{"compound": "Rh3PrC", "space_group": "#221", "method": "ML-DFT-r2SCAN", "room-temperature resistivity [μΩ·cm]": 23.7}
{"compound": "Au2NiMg4", "space_group": "#166", "method": "ML-PBEsol+SOC", "room-temperature resistivity [μΩ·cm]": 10.4}
{"compound": "Zr6AgSb2", "space_group": "P-62m", "method": "ML-PBEsol+SOC", "room-temperature resistivity [μΩ·cm]": 57}
{"compound": "Rh2YB2O", "space_group": "#8", "method": "ML-DFT-r2SCAN", "room-temperature resistivity [μΩ·cm]": 34.4}